Estimated by a model fitted to DFT

Cu3AsS4(010) with a Tl(10-11) overlayer by surrogate r²SCAN+rVV10 (remark: this method failed a lab check: work of separation) => work of separation W_sep 0.77 J m⁻²
InP(100) with a TiAl(110) overlayer by surrogate r²SCAN+rVV10 (remark: this method failed a lab check: work of separation) => work of separation W_sep 2.7 J m⁻²
ZnTe(110) with a Nb3Te(110) overlayer by surrogate r²SCAN+rVV10 (remark: this method failed a lab check: work of separation) => work of separation W_sep 2.49 J m⁻²
LaNbO4(110) with a Pt(111) overlayer by surrogate r²SCAN+rVV10 (remark: this method failed a lab check: work of separation) => work of separation W_sep 1.05 J m⁻²
BiI3(0001) with a HfRu(100) overlayer by surrogate r²SCAN+rVV10 (remark: this method failed a lab check: work of separation) => work of separation W_sep 1.74 J m⁻²
AgAuF4(110) with a Ca3WO6(010) overlayer by surrogate r²SCAN+rVV10 => work of separation W_sep 1.04 J m⁻²
WN(0001) with a ZrTe(11-20) overlayer by surrogate r²SCAN+rVV10 => work of separation W_sep 3.33 J m⁻²
Cu(100) with a NbTe2(10-1) overlayer by surrogate r²SCAN+rVV10 => work of separation W_sep 1.2 J m⁻²